# Machine-learning estimates for possibly hypothetical materials

Formula; Space group; Case; Theory; Lattice thermal conductivity along the c axis [W/m·K]
orthorhombic Ca2Fe3O3S2; Pbam; 300 K; ML-r²SCAN; 2.3
monoclinic mercuric chromate; C2/c; 300 K; ML-r²SCAN+U; 2.2
Li2Mo2O7; Cmce; at 300 K; ML-r²SCAN; 2.0
CdSiF; C2/m; at 300 K; ML-r²SCAN; 2.8
monoclinic strontium orthotellurate; P21/c; 300 K; ML-r²SCAN; 1.9
orthorhombic Mn2O7Sr3; Cmc21; 300 K; ML-r²SCAN+U; 4
orthorhombic ClNi2O4V; Pbcm; 300 K; ML-r²SCAN; 4
Rb2LiLa3H6O3; C2221; at 300 K; ML-r²SCAN; 1.9
CaW2O6; P-31m; at 300 K; ML-r²SCAN; 2.8
AgCuCoF6; C2/c; at 300 K; ML-r²SCAN+U; 1.0
monoclinic Se4SnSr2; P21/c; 300 K; ML-r²SCAN+rVV10; 0.6
monoclinic La5NO2Se4; C2/m; 300 K; ML-r²SCAN; 1.8